Learned estimates of DFT results for possibly hypothetical materials:

ML-r2SCAN gives ZnTe (001) covered by Zr5Si3 an interface energy of 0.4 J/m².